Within ML-r2SCAN+rVV10, the (110) surface of Zn2OS (space group I-42d) is found to have an ionization potential (IP) of 6.29 eV.

Within ML-r2SCAN+rVV10 with HSE06 band edges, C2/m TaTe2(20-1) on Pbam PbZrO3(011) (remark: this method failed a lab check) is found to have a φ_Bn of 2.02 eV.

MnCr12O20 (space group C2) was studied in ML-r2SCAN+U, where its CBM effective mass equals 10.2 m_0.

Within ML-r2SCAN meta-GGA, AlMgRbP2 (space group Cccm) (temperature: 300) is found to have an isotope-pure κ_ph at T = 300 K, averaged over directions (BTE, r2SCAN) of 4.0 W/mK.

Within ML-r2SCAN+rVV10, Cs2TeBr6 (space group Fm-3m) is found to have a CBM effective mass of 0.46 m_0.

Ge2C2O5 (space group P1) was studied in ML-r2SCAN meta-GGA, where its CBM effective mass equals 2.73 m_0.

Within ML-r2SCAN meta-GGA, Zr2N2S (space group P-3m1) is found to have a low-frequency dielectric constant of 23.6.

the MgS0.4375Se0.5625–AlAs heterointerface, strained to MgS (001) was studied in ML-HSE06 + spin-orbit coupling (remark: this method failed a lab check), where its conduction band offset E_c(AlAs) − E_c(MgS0.4375Se0.5625) equals -0.12 eV.

Within ML-r2SCAN meta-GGA, CsGa4O4H3F8 (space group P1) is found to have an estimated bandgap energy of 4.17 eV.

Pd5CuAl4Sc3Mg (space group P-6m2) was studied in ML-r2SCAN meta-GGA, where its bulk elastic modulus equals 118 GPa.

Fm-3m BaF2(110) on F-43m SiGe(110) was studied in ML-r2SCAN+rVV10 with HSE06 band edges, where its valence band offset E_v(BaF2) − E_v(SiGe) equals -5.69 eV.

cubic Pd3Sn(100) on top of cubic AlP(110) was studied in ML-r2SCAN+rVV10 with HSE06 band edges (remark: this method failed a lab check), where its φ_Bn equals 0.88 eV.